"Sr2Tl7Au","ML-estimated Debye temperature","120 kelvins"